Surrogate-model predictions

anatase O2Ti, substitutional Na impurity at the Ti site next to an interstitial Mn atom
functional: surrogate HSE06 hybrid DFT
binding energy (positive if they attract) (Na_Ti(-3) + Mn_i(0) → Na_Ti–Mn_i(-3)): 0.35 eV

bixbyite In2O3 (Ia-3), Sc on In's site next to interstitial C
functional: ML-predicted HSE06 hybrid DFT
binding energy (positive if they attract) (Fermi level at the conduction band's bottom): 0.42 eV

monoclinic HfO2 (P2_1/c, No. 14), substitutional Si impurity at the O site next to an interstitial Be atom
functional: ML-HSE06 hybrid DFT
binding energy (positive if they attract) (between neutral defects): 4.21 eV

ZB AsGa, substitutional C impurity at the As site next to a substitutional La impurity at the Ga site
functional: ML-estimated HSE06 hybrid DFT
binding energy (positive if they attract) (Fermi level at the conduction band's bottom): 0.39 eV